Estimated by a model fitted to DFT

Au(111) on GaPO4(01−12) (berlinite structure); ML-predicted r2SCAN+rVV10 (remark: this method failed a lab check: a work of adhesion's change between two substrates); separation work 0.4 J m⁻²